# Surrogate-model predictions (not calculations)

formula  symmetry  method  predicted band-gap energy [eV]
Li2RaZrF8  I-4  ML-DFT-HSE06  8.50
Ba3CuMo2O10  P21/m  ML-HSEsol  3.60
Ra7NiIr2O12  R32  ML-DFT-HSE06  1.37
Ag1 B2 O6 Zr1  No. 15  ML-DFT-HSE06  1.77
Bi1 Cl2 I1  No. 2  ML-DFT-HSE06  3.32
CsH10C12N21O9  No. 2  ML-DFT-HSE06  3.01
C1 N9 Na1 S1 Si6  No. 62  ML-DFT-HSE06  5.08
rubidium palladium telluride (RbPd2Te3)  No. 166  ML-DFT-HSE06  0.80
As2 K2 O16 P3 Sb1  No. 2  ML-DFT-HSE06  5.20
K2SnF4  P21/c  ML-DFT-HSE06  4.62
AlOBr  P-3m1  ML-DFT-HSE06  4.96
V2O3F3  P1  ML-DFT-HSE06  2.70
BaCaMgSb2  P1  ML-DFT-HSE06  1.08
monoclinic zinc diarsenide  -  ML-DFT-HSE06  0.91
Ag3NbS4  P-43m  ML-DFT-HSE06  2.56
P2 Te4 Zr5  No. 166  ML-DFT-HSE06  0.00